compound & space group & theory & remark & pressure derivative of the band gap [meV/GPa] \\
\hline
Ba2MgTl6Si3Se12 & P21/c & ML-r²SCAN+rVV10 & - & -108 \\
DyMoO4Br & #12 & ML-r2SCAN & 4f levels left out & -3 \\
Be3Al3Si6Te3As11 & #2 & ML-r²SCAN+rVV10 & - & -29 \\
Fr2MgS2 & #72 & ML-r2SCAN & - & 156 \\
La3ReNiSeO6 & #21 & ML-r2SCAN & - & -1 \\
NaGd2F7 & R-3m & ML-r2SCAN & - & 38 \\
Ba2YAcTe5 & Cmc21 & ML-r²SCAN+rVV10 & - & -100 \\
Sr5Al6O14 & #36 & ML-r2SCAN & - & 42 \\
LaDy7As7O24 & #166 & ML-r²SCAN+U & 4f levels left out & -7 \\
Ca5P2OS & Cmc21 & ML-r2SCAN & - & -20 \\
C14H8Cu2O4 & #14 & ML-r²SCAN+rVV10 & - & -1 \\
ZrSr2Se4 & Pbam & ML-r²SCAN+rVV10 & - & -43 \\
Ra5Sn2P6 & Pbam & ML-r²SCAN+rVV10 & - & 36 \\
Na2I3O8(IO3) & P63 & ML-r2SCAN & - & -46 \\
Be2AsS5 & #1 & ML-r²SCAN+rVV10 & - & -58 \\
(Sn3H5ON2)(NO3) & #9 & ML-r²SCAN+rVV10 & - & 53 \\
CaHgPtO4 & #74 & ML-r²SCAN+U & - & 15 \\
Ti12H16CaK2N12O16 & #12 & ML-r²SCAN+rVV10 & - & -4 \\
BeCrRhO4 & #74 & ML-r²SCAN+U & - & 5 \\
NiPr2MnS5 & #15 & ML-r2SCAN & 4f levels left out & -24 \\
InSiO3 & Cc & ML-r2SCAN & - & 46 \\
ScNS4 & Ibca & ML-r²SCAN+rVV10 & - & -59 \\
Ca3Pb4Se7 & #146 & ML-r²SCAN+rVV10 & - & -47 \\
Ho2MnTiO6 & #14 & ML-r²SCAN+U & 4f levels left out & -36 \\
Ni6MoO8 & #225 & ML-r²SCAN+U & - & -8 \\
C10H12CoClO7P & #2 & ML-r²SCAN+rVV10 & - & -35 \\
La3BiCu2O8 & #99 & ML-r²SCAN+U & - & 3 \\
Lu2MgWO6 & #2 & ML-r²SCAN+U & - & -4 \\
CaSi3B8O8 & Pnma & ML-r²SCAN+U & - & -9 \\
SiH7F5N4Zr & #62 & ML-r²SCAN+rVV10 & - & -26 \\
RaMoOF4 & #57 & ML-r²SCAN+U & - & -13 \\
MnGa2SnO6 & #146 & ML-r²SCAN+U & - & 9 \\